Output of a DFT surrogate (not simulated directly).

With ML-r²SCAN, we obtain for a La contact on In2AsP(001) an interface energy of -4.0 J/m².

Calculations on tetragonal PbCdF4 (space group P4/mmm) with ML-r²SCAN yield a predicted band gap of 3.7 eV.

Calculations on vanadium-site Si (Si_V) in monoclinic V2Te2O9 (space group P2_1/c) with ML-HSE06 (remark: further charges may be stable) yield a transition level above valence band (0/-1) of 1.1 eV.

With ML-r2SCAN+rVV10, we obtain for NaI(100) [Fm-3m] deposited on BaBr2(001) [Pnma] (remark: this method failed a lab check) a work of separation of 0.3 J/m².

Calculations on the amorphous Be0.7Ga0.3O1.59N0.18/4H-SiC insulator-semiconductor interface with ML-r2SCAN with hybrid band edges (remark: a learned potential made the glass; this method failed a lab check) yield an electron barrier of 0.7 eV.

Calculations on the (10-10) surface plane of hexagonal Cs6WP4 (space group P6_3mc) with ML-r2SCAN+rVV10 yield an ionization energy of 1.7 eV.

With ML-HSE06, we obtain for monoclinic Cu2MgTiO4 (space group C2/c) a predicted band gap of 2.6 eV.

Calculations on the HgxZn1−xTe (x = 0.0625)/Zn0.75Cd0.25Se0.25Te0.75 interface, (001) orientation, at the in-plane lattice constant of Zn0.375Cd0.625Se with ML-HSE06 + SOC (remark: this method failed a lab check) yield a hole barrier from the first layer into the second of 0.2 eV.

With ML-r2SCAN+rVV10, we obtain for the (010) surface plane of monoclinic PbLa2Te4 (space group C2/m) (from the bulk band edges) an ionization energy of 5.0 eV.

Calculations on Au(111) on CaCO3(10−14) (calcite structure) with ML-r2SCAN+rVV10 with HSE06 band edges yield an electron barrier of 4.5 eV.

With ML-r2SCAN+U, we obtain for Sr3CrSb2O9 (space group P-3m1) (remark: without LO-TO splitting) a highest zone-center phonon frequency of 730 cm-1.

With ML-r²SCAN, we obtain for SrCaFeNbO6 (space group Aea2) a mean linear thermal expansion at 300 K of 10 ppm/K.

With ML-r2SCAN+rVV10, we obtain for the (130) surface plane of orthorhombic BaAgInSe3 (space group Cmcm) an ionization energy of 4.7 eV.

Calculations on the (311) surface plane of orthorhombic Zr2Rh4Mg3 (space group Cmce) with ML-r²SCAN yield a surface energy of 1.6 J/m2.

Calculations on a-SiO2/(Lu,Ce)Ox/a-HfO2 (Lu:Ce = 75:25 in the interlayer) with ML-r²SCAN (remark: a learned potential made the glass; this method failed a lab check; the HfO2 is largely crystalline) yield a threshold shift of -0.32 V.

Calculations on SrCaRu2O8 (space group P-3m1) with ML-r²SCAN yield an electronic permittivity of 3.6.